Machine-learning estimates for known or invented materials

Task: estimate the ML-r2SCAN with HSE06 band edges result for the AuCu–diamond(001) interface (remark: this method failed a lab check).
Answer: Ec − EF at the interface 4.4 eV

Task: estimate the ML-r2SCAN+rVV10 result for amorphous Si0.61P0.2K0.16Mg0.03O1.83 (remark: a learned potential made the glass).
Answer: per-atom formation energy -2.8 eV per atom

Task: estimate the ML-r2SCAN+rVV10 result for Ba10Cu8Ga6Sr3 [R-3m].
Answer: shear modulus 10 GPa

Q: What does ML-PBEsol give for Fe6Si2B [P-62m]?
A: The bulk resistivity at room temperature is 28 μΩ·cm.

Q: What does ML-r2SCAN+rVV10 give for I4/mmm Bi2O2Se(103) on R-3m CuRhO2(01-12) (remark: this method failed a lab check)?
A: The work of separation per unit area is 1.2 J m-2.

Q: What does ML-r²SCAN give for Y6AgIn [I4/mmm]?
A: The plasma energy ħω_p is 2.0 eV.

Q: What does ML-r2SCAN with HSE06 band edges give for the Zr3Ir–CdZnTe2(110) interface (remark: this method failed a lab check)?
A: The Ec − EF at the interface is 0.3 eV.

Task: estimate the ML-r2SCAN+D4 result for RhSiTe [P4/ncc].
Answer: formation energy per atom -0.5 eV per atom

Task: estimate the ML-r²SCAN result for Ag3Al4Mg [P4/mmm].
Answer: unscreened plasma frequency ωp from the r²SCAN functional 6.7 eV

Task: estimate the ML-r2SCAN+rVV10 on a learned potential's paths result for Ag migration by the vacancy mechanism in AlCr2AgTe2S2 [I-42d] (charge: 1, path: the easiest).
Answer: diffusion barrier 0.4 eV

Task: estimate the ML-r2SCAN+rVV10 result for amorphous Ta0.66Zr0.15Sr0.14P0.05O2.21 (remark: a learned potential made the glass).
Answer: per-atom formation energy -3.2 eV per atom

Task: estimate the ML-r2SCAN+rVV10 result for AlF15OZn7 [Pmm2] (remark: without LO-TO splitting).
Answer: ω_max(Γ) 669 cm-1

Task: estimate the ML-r2SCAN+rVV10 with HSE06 band edges result for monolayer PtS2 on a NbS2 electrode (remark: this method failed a lab check).
Answer: Ec − EF at the interface 1.8 eV

Q: What does ML-r2SCAN+rVV10 give for amorphous Zn44P28Si15Ge13 oxide (remark: a learned potential made the glass)?
A: The Young's modulus of elasticity is 65 GPa.

Q: What does ML-r2SCAN+rVV10 with HSE06 band edges give for tetragonal Cu2ZnSiTe4(001) deposited on cubic Gd2O3(110) (remark: 4f levels left out)?
A: The Ev(Cu2ZnSiTe4) - Ev(Gd2O3) is 2.5 eV.

Task: estimate the ML-r2SCAN+rVV10 result for Ta3Te8MoPd2 [P-1].
Answer: B0 44 GPa

Q: What does ML-r²SCAN give for LaSc8 [I4/mmm]?
A: The plasma energy ħω_p is 2.4 eV.

Task: estimate the ML model of a dielectric-dependent hybrid with spin–orbit coupling result for KNbO3/AgTa0.5Nb0.5O3 on KTaO3(001) (remark: this method failed a lab check).
Answer: Ev(KNbO3) - Ev(AgTa0.5Nb0.5O3) -0.5 eV

Task: estimate the ML-r2SCAN+rVV10 result for NbMgSe2 (2L) (remark: this method failed a lab check).
Answer: separation energy per unit area 0.37 J m-2

Q: What does ML-r2SCAN+rVV10 with HSE06 band edges give for a Se_Zn center in HgSe3Zn2 [Cmc21] (remark: further charges may be stable)?
A: The charge-state transition level (0/-1) referenced to the VBM is 1.4 eV.

Task: estimate the ML-r²SCAN result for NiSb3Sr2Zn2 [P63/mmc].
Answer: plasma energy ħω_p 2.4 eV

Task: estimate the ML-r²SCAN result for the (010) surface of BaRhZn [C2/m].
Answer: E_vac − EF 2.7 eV

Task: estimate the ML-r2SCAN+rVV10 result for amorphous Al0.49Si0.38W0.13O1.89 (remark: a learned potential made the glass).
Answer: Young's modulus of elasticity 79 GPa

Task: estimate the ML-r²SCAN result for Cu2Ge6Mn [C2/m].
Answer: plasma energy ħω_p 3.1 eV

Q: What does ML-HSE06 give for Gd on Ag's site in Ag2GeSiS4 [Pmn21] (remark: further charges may be stable; 4f levels left out)?
A: The charge-state transition level (0/-1) referenced to the VBM is 2.1 eV.

Q: What does ML-r²SCAN give for PdW2 [I4/mcm]?
A: The formation energy per atom is 0.1 eV per atom.

Task: estimate the ML-r²SCAN result for the PtSn–Ga2AsP(110) interface.
Answer: interfacial energy 0.8 J m-2

Task: estimate the ML-r²SCAN result for Mg-doped Pt at 700 K.
Answer: grain-boundary segregation free energy ΔG_seg 0.0 eV

Task: estimate the ML-r2SCAN+rVV10 with HSE06 band edges result for rhombohedral ZnPtF6(01-12) deposited on hexagonal BN(0001), fit 2.
Answer: Ev(ZnPtF6) - Ev(BN) -3.1 eV

Task: estimate the ML-r2SCAN+rVV10 result for SiYAlON glass (22.2 at.% Si, 14.7 at.% Y, 2.8 at.% Al, 39.8 at.% O and 20.5 at.% N) (remark: a learned potential made the glass).
Answer: per-atom formation energy -2.7 eV per atom

Task: estimate the ML-r2SCAN with HSE06 band edges result for a N_O center in melilite-type Ba2Ge2MgO7 (remark: further charges may be stable).
Answer: charge-state transition level (0/-1) referenced to the VBM 2.5 eV

Q: What does ML-r²SCAN give for O7Sc6Zr [R-3m]?
A: The shear modulus is 100 GPa.